Machine-learning estimates, not calculations

estimated r2SCAN+rVV10 predicts that monoclinic NbAs$_{2}$ (10$\bar{1}$) deposited on hexagonal Mo$_{2}$GaC (0001) has a work of separation of 3.22 J/m2.